Surrogate-model predictions

## PdCoO2(01-12) covered by Ta2GaC(0001)
ML-estimated r2SCAN+rVV10 results
work of separation (WoS): 4.06 J/m²

## YGe3(021) covered by PtGe(001)
ML-estimated r2SCAN+rVV10 results
work of separation (WoS): 1.9 J/m²

## CaZnF4(001) covered by CaF2(110)
ML-estimated r2SCAN+rVV10 results
work of separation (WoS): 0.65 J/m²

## P6/mmm AlB2(10-11) on I-42d SiO2(101)
ML-estimated r2SCAN+rVV10 results
remark: this method failed a lab check: work of separation
work of separation (WoS): 2.02 J/m²

## film of AgMg(110) on rock salt-structured NaF(110)
ML-estimated r2SCAN+rVV10 results
remark: this method failed a lab check: a work of adhesion's change between two substrates
interfacial cleavage energy: 0.75 J/m²

## Ba5Sb4(201) covered by AuZn(110)
ML-estimated r2SCAN+rVV10 results
remark: this method failed a lab check: work of separation
work of separation (WoS): 1.52 J/m²

## Pmmn Ag3Sn(001) on Pnma Li3PO4(100)
ML-estimated r2SCAN+rVV10 results
remark: this method failed a lab check: work of separation
work of separation (WoS): 0.52 J/m²

## Fddd TiGe2(010) on P3121 AlPO4(0001)
ML-estimated r2SCAN+rVV10 results
remark: this method failed a lab check: work of separation
work of separation (WoS): 1.27 J/m²